Surrogate-model predictions

1. trigonal Tm₂O₂S (0001) on trigonal Se (10-10): ML-estimated r2SCAN+rVV10 work of separation 0.36 J/m²
2. Imm2 Cu2SnTe3(121) on R-3m AgScO2(0001): ML-estimated r2SCAN+rVV10 (remark: this method failed a lab check: work of separation) work of separation 1.48 J/m²
3. P63/mmc Ti2AlC(0001) on P63/mmc Hf(0001): ML-estimated r2SCAN+rVV10 work of separation 4.36 J/m²
4. Cu (111)/GeO₂ (0001) (quartz type) interface: ML-estimated r2SCAN+rVV10 (remark: this method failed a lab check: a work of adhesion's change between two substrates) work of separation 0.37 J/m²